formula & theory & electron barrier [eV] \\
\hline
film of Pb(001) on X1 oxyorthosilicate-structured La$_{2}$SiO$_{5}$(100) & ML-r2SCAN+rVV10 with HSE06 band edges & 2.8 \\
film of Ta(110) on orthorhombic perovskite-structured CaZrO$_{3}$(001) & ML-r2SCAN+rVV10 with HSE06 band edges & 1.1 \\
film of Zn(0001) on berlinite-structured AlPO$_{4}$(10−12) & ML-r2SCAN+rVV10 with HSE06 band edges & 2.4 \\
film of Sb(0001) on La-terminated X1 oxyorthosilicate-structured La$_{2}$SiO$_{5}$(010) & ML-r2SCAN+rVV10 with HSE06 band edges & 3.1 \\
film of Al$_{3}$Sc(111) on SiO$_{2}$(100) (rutile type) & ML-r2SCAN+rVV10 with HSE06 band edges & 2.4 \\
film of Pt(111) on scheelite-structured BaWO$_{4}$(001) & ML-r2SCAN+rVV10 with HSE06 band edges & 2.9 \\
film of Ni(111) on orthorhombic perovskite-structured CaTiO$_{3}$(001) & ML-r2SCAN+rVV10 with HSE06 band edges & 0.3 \\
film of Au(001) on X1 oxyorthosilicate-structured La$_{2}$SiO$_{5}$(−101) & ML-r2SCAN+rVV10 with HSE06 band edges & 3.5 \\